Crystal & Space group & Method & ε″ (interband, 3 eV) \\
\hline
Hf3ZrPd8 & R3m & ML-DFT-r2SCAN & 15 \\
Fe2Rh3Sn & I4/mcm & ML-DFT-r2SCAN & 19 \\
Mn3Cr3GaAgBi4As6 & Pmm2 & ML-DFT-r2SCAN & 17 \\
Zr$_8$Ti$_{12}$Mn$_2$Fe$_3$ & I$\bar{4}$2d, #122 & ML-DFT-r2SCAN & 17 \\
AgGa$_2$Sn$_5$ & I4/mmm, #139 & ML-DFT-r2SCAN & 8 \\
NbFePtCo & Pmmm, #47 & ML-DFT-r2SCAN & 27 \\
Ba$_8$Fe$_{11}$Au$_2$N$_3$ & P$\bar{1}$, #2 & ML-DFT-r2SCAN & 9 \\
Ga$_2$Ir$_2$Ge & Immm, #71 & ML-DFT-r2SCAN & 11 \\
Lu6Si2P & P-62m & ML-DFT-r2SCAN & 12 \\
Ac$_2$Br$_3$CuSb$_4$ & P$\bar{4}$m2, #115 & ML-DFT-r2SCAN & 9 \\
Ca3AuSb & P21/m & ML-DFT-r2SCAN & 9 \\
NbZn$_{14}$Co$_7$Sn & Cmcm, #63 & ML-DFT-r2SCAN & 17 \\
Ni$_{12}$RhGa$_3$ & P4/mmm, #123 & ML-DFT-r2SCAN & 11 \\
TaRuPb & Ima2, #46 & ML-DFT-r2SCAN & 24 \\
Ca$_2$Pd$_7$ZnP$_3$ & P$\bar{4}$2m, #111 & ML-DFT-r2SCAN & 8 \\
Ga$_8$Ag$_3$Pt$_4$Au$_3$ & C2/m, #12 & ML-DFT-r2SCAN & 11 \\
ScAsPd$_7$Pt & Pmm2, #25 & ML-DFT-r2SCAN & 14 \\
SrIr$_4$Al$_6$ & C2, #5 & ML-DFT-r2SCAN & 10 \\
Ca$_4$RhSc$_3$ & Pmm2, #25 & ML-DFT-r2SCAN & 5.3 \\
Mg$_3$AgGa$_4$ & Pmmn, #59 & ML-DFT-r2SCAN & 13 \\
Mg$_{15}$Cu & P$\bar{6}$m2, #187 & ML-DFT-r2SCAN & 2.5 \\
PtAsSe4 & C2/m & ML-r2SCAN+rVV10 & 18 \\
InGa$_3$Sn$_2$ & Cmmm, #65 & ML-DFT-r2SCAN & 6.0 \\
ZnGaCu$_3$BiPd$_6$Pt & Pmm2, #25 & ML-DFT-r2SCAN & 11 \\